Compound & Functional & Remark & Work of separation [J/m²] \\
\hline
Fm-3m HfN(100) on Cmcm Hf3AlN(021), fit 2 & ML-r²SCAN+rVV10 & this method failed a lab check & 2.9 \\
cubic Li (110)/TiSi2 (111) (Fddd) stack, lattice match 3 & ML-r²SCAN+rVV10 & this method failed a lab check & 1.9 \\
P6/mmm LaZn5(10-10) on F-43m BeTe(110) & ML-r²SCAN+rVV10 & this method failed a lab check & 1.1 \\
Fm-3m Co2MnGe(110) on Pmn21 WTe2(001) & ML-r²SCAN+rVV10 & this method failed a lab check & 1.0 \\